Provenance: each value below was estimated by a machine-learned model emulating the named method, and none was calculated or measured. Some random noise has been added.

The ML-predicted HSE06 number for the pair binding energy (energy of the isolated neutral defects minus that of the neutral pair) of iron occupying one W site with boron substituting for W as its nearest neighbour in WSe<sub>2</sub> monolayer is about 1.3 eV.
System: one lithium atom in an interstitial position at the buried interface of Pd<sub>2</sub>Ge-covered Ge(111) (remark: an idealized interface); functional: ML-predicted r²SCAN; segregation energy per dopant atom: about -1.0 eV.
The entry for Al(001) on Al<sub>2</sub>O<sub>3</sub>(0001) (corundum type) with aluminum impurities at 6.1e14 cm⁻² where the two meet (remark: this method failed a lab check: a work of adhesion's change between two substrates) records the ML-predicted r2SCAN+rVV10 relaxed interfacial work of separation as 1.3 J m-2.
In the ML-predicted HSE06 description of Y on Zn's site next to interstitial vanadium in zinc-blende ZnS (F-43m), the binding energy (positive if they attract) (between neutral defects) is 0.8 eV.
ML-predicted r²SCAN predicts the interfacial dopant segregation energy for the molybdenum interstitial at the interface of RuO<sub>2</sub> on Si(110) (remark: an idealized interface) to be -0.12 eV.
Going by ML-predicted HSE06, the Eb (neutral pair from neutral constituents, energy released on pairing) for a pair made of a substitutional Ca impurity at the Ge site and an interstitial Zr atom (Ca_Ge–Zr_i) in quartz-type GeO2 should be about 8.29 eV.
According to ML-predicted HSE06, the binding energy (positive if they attract) (between neutral defects) for the carbon-boron pair (C_i–B_i) in θ-Al2O3 equals about 5.1 eV.
For reference, the ML-predicted HSE06 binding energy E$_b$ (energy cost of separating the pair) for neutral defects for the As-Ta pair (As$_{Si}$–Ta$_{i}$) in zinc-blende Si$_{0.5}$Ge$_{0.5}$ (an ordered alloy) is -0.22 eV.
If you need the interstitial binding energy (relative to the existing neutral cluster and a distant neutral interstitial, positive if bound) for one silver atom in an interstitial position bound to a vacancy with one Zn on neighbouring lattice sites in Ge, ML-predicted HSE06 gives 3.6 eV.
